Machine-learning estimates, not calculations

ML-r2SCAN+rVV10 gives TiAl(101) on KBr(110) (rock salt structure) (remark: this method failed a lab check: a work of adhesion's change between two substrates) a work of separation of 0.43 J/m2.
ML-r2SCAN+rVV10 gives P4/mmm TaRu(101) on P21/m ZrS3(001) (remark: this method failed a lab check: work of separation) a work of separation of 2.34 J/m2.
ML-r2SCAN+rVV10 predicts that LaGa2(0001) [P6/mmm]/CuAu(101) [P4/mmm] has a work of separation of 2.57 J/m2.
ML-r2SCAN+rVV10 gives NbAu2(10-10) [P6/mmm]/AlInAs2(100) [P-4m2] [zincblende (110)] (remark: this method failed a lab check: work of separation) a work of separation of 2.26 J/m2.
ML-r2SCAN+rVV10 gives GeO2(100) [P4_2/mnm]/CuGaTe2(110) [I-42d] a work of separation of 0.59 J/m2.
ML-r2SCAN+rVV10 predicts that TbN(100) [Fm-3m]/Ag2O(110) [Pn-3m] has a work of separation of 2.21 J/m2.
ML-r2SCAN+rVV10 gives I-42d AgInSe2(110) on P21/c As2Se3(010) a work of separation of 0.31 J/m2.
ML-r2SCAN+rVV10 predicts that MoO2(010) [P2_1/c]/CaGe2O5(010) [P-1] (remark: this method failed a lab check: work of separation) has a work of separation of 1.27 J/m2.